Approximate values from a learned model for known or invented materials (not first-principles results):

## (010)-oriented SiGeO4 surface [Cmmm], from the bulk band edges
ML-r²SCAN results
ionization energy: 8.5 eV

## (100)-oriented HgSiO3 surface [P-1], from the bulk band edges
ML-r²SCAN results
ionization energy: 7.2 eV

## (010)-oriented TiGaHgLaO6 surface [Pc], from the bulk band edges
ML-r²SCAN results
ionization energy: 6.5 eV

## (10-11)-oriented AlGaO3 surface [R-3c], from the bulk band edges
ML-HSE06 results
ionization energy: 9.0 eV

## (110)-oriented HfCa3PoO7 surface [I-43m], from the bulk band edges
ML-HSE06 results
ionization energy: 5.2 eV

## (103)-oriented Ga2Ba3O6 surface [I4/mmm], from the bulk band edges
ML-HSE06 results
ionization energy: 4.4 eV

## (010)-oriented CdMg2S3 surface [Cc], from the bulk band edges
ML-r²SCAN results
ionization energy: 6.7 eV

## BaMgGe [Pnma], (100) surface, from the bulk band edges
ML-HSE06 results
ionization energy: 1.7 eV

## (20-1)-oriented C12H10NbO5S surface [C2/c], from the bulk band edges
ML-r2SCAN+rVV10 results
ionization energy: 4.9 eV

## (010)-oriented CrZnMnLiO5 surface [Cm], from the bulk band edges
ML-r2SCAN+U results
ionization energy: 5.3 eV

## (201)-oriented CrCaF5 surface [P212121], from the bulk band edges
ML-HSE06 results
ionization energy: 8.7 eV

## (101)-oriented IrSi3P3 surface [P21], from the bulk band edges
ML-r²SCAN results
ionization energy: 5.6 eV